amorphous C76Hf24 at 2.726 g/cm³ by ML-r²SCAN+rVV10 (remark: a learned potential made the glass) => Young's modulus of elasticity 324 GPa
ZnGa₂GeN₄ (space group I-42m), silicon-on-gallium substitution by ML-DD-RSH-CAM (remark: further charges may be stable) => E(1+/0) - E_VBM 3.50 eV
LiPF₆ (space group R-3) by ML-r2SCAN => hole eff. mass 14.4 m₀
BiGeTe₂ (space group P-3m1) by ML-r²SCAN+rVV10 => shear modulus G 16.1 GPa
Ge/AlP on GaAs(001) by ML-HSE06+SOC (remark: this method failed a lab check) => valence band offset (first layer relative to the second layer) 1.54 eV
MgZn₂Te₃ (space group Cc), lithium-on-zinc substitution, at the defect's most favorable μ limit by ML-r²SCAN+rVV10 with HSE06 band edges (remark: further charges may be stable) => defect formation energy E^f for a mid-gap Fermi level -0.10 eV
hcp Mo, dilute V impurity by ML-r2SCAN => solution energy relative to the elemental solute -0.38 eV
Ba₂Al₉Ga₅SiP₂N₂₀ (space group Pmn2₁) by ML-r²SCAN+rVV10 => estimated bandgap energy 3.48 eV